Neural-network predictions for known or invented materials (not simulated directly).

amorphous Si31S29Ta12Ag28 | ML-r²SCAN+rVV10 (remark: a learned potential made the glass) | Young's modulus (Y): 63 GPa
interface of Ge with AlAs1−xPx (x = 0.0625), strained to GaAs (001) | ML-HSE06 + spin-orbit coupling (remark: this method failed a lab check) | conduction band lineup (second layer measured from the first layer): -0.1 eV
Ir(111) on Ca-ended CaTiO3(010) (orthorhombic perovskite structure) | ML-r²SCAN+rVV10 with HSE06 band edges | electron Schottky barrier: 1.5 eV
molybdenum sulfide selenide in P63mc, Nb on the Mo site (Nb_Mo) | ML-r²SCAN+rVV10 with HSE06 band edges (remark: further charges may be stable) | transition level ε(-/0) measured from the VBM: 0.1 eV
Mg2Si in Fm-3m, interstitial Mg | ML-HSE06 (remark: further charges may be stable) | transition level ε(0/+) measured from the VBM: 0.5 eV
crystalline Hf3AlC4 on amorphous Al2O3 | ML-r2SCAN (remark: a learned potential made the glass; this method failed a lab check) | EWF: 3.7 eV
(110)-oriented Sc3MnCo3BiTe5 surface in P-43m | ML-r2SCAN | work function φ: 4.1 eV
Heusler ErCu2In | ML-r²SCAN+rVV10 | heat of formation: -0.4 eV/atom
CuAu(101) on NaTaO3(120) (orthorhombic perovskite structure) | ML-r²SCAN+rVV10 with HSE06 band edges | electron Schottky barrier: 0.4 eV
CsSeO2F in P21/m | ML-r²SCAN+rVV10 | G: 9 GPa
(001)-oriented YMg2Si2 surface in P4/mmm | ML-RPBE | energy of hydrogen adsorption with the revised Perdew–Burke–Ernzerhof (RPBE) functional: -0.2 eV
Ta9CrSeN2 in P-3m1 | ML-r2SCAN | heat of formation: -0.5 eV/atom
Ni(001)/Zr-terminated 211 MAX-structured Zr2SnC(0001) | ML-r²SCAN+rVV10 (remark: this method failed a lab check) | interface separation energy: 5.0 J/m^2
Ca3Ga4P6IrRh10 in R3m, (0001) surface | ML-PBEsol | surface energy: 1.3 J/m^2
(010)-oriented magnesium germanium nitride surface in P21/c, from the bulk band edges | ML-r2SCAN | ionization potential (IP): 5.5 eV
YPd3Au2 in Cmmm | ML-r2SCAN | G: 49 GPa